Machine-learning estimates, not calculations

crystal; symmetry; system; theory; association energy for Be_Hf(-1) + Li_Hf(-1) → Be_Hf–Li_Hf(-2) [eV]
monoclinic HfO2; P21/c; Be_Hf-Li_Hf pair; ML-HSE06; 1.34